Neural-network predictions for real and hypothetical materials (not first-principles results):

According to ML-RPBE, the (210) surface of MoThSi (space group Pnma) has an adsorption energy of C by RPBE of 1.4 eV.

At the ML-RPBE level, a (10-11)-oriented As3CTe3Y8 surface (space group R-3m) shows an adsorption energy of CO by RPBE of -1.7 eV.

At the ML-RPBE level, the (001) surface of Li2PdGeSe4 (space group I-42m) shows an adsorption energy of CO by RPBE of -0.3 eV.

At the ML-RPBE level, the (001) surface of Pb3Y24ThAl20Se5S3 (space group Cm) shows an adsorption energy of OH by RPBE of -1.5 eV.

At the ML model of the study of adsorption in HSE06+D4 (starting from r2SCAN's structures) level, a (011)-oriented BiCrO6Y2 surface (space group C2) shows an adsorption energy of H2O by HSE06+D4 of -1.2 eV.

According to ML-RPBE, a (010)-oriented AuGeSi surface (space group Amm2) has an adsorption energy of O by RPBE of 0.1 eV.

At the ML model of the study of adsorption in HSE06+D4 (starting from r2SCAN's structures) level, a (311)-oriented AgAuMgSc surface (space group F-43m) shows an adsorption energy of O by HSE06+D4 of -2.3 eV.

At the ML-RPBE level, a (01-13)-oriented In7NNb2 surface (space group P-3m1) shows an adsorption energy of H by RPBE of 0.1 eV.